Properties predicted by machine learning (not simulated directly):

CeLi2K2S4 (C2/c) was studied in ML-r2SCAN+rVV10, where its formation energy equals -1.73 eV atom⁻¹. Within ML-r2SCAN+rVV10, Ni3Ag2Pd (P-3m1) is found to have a shear modulus G of 57 GPa.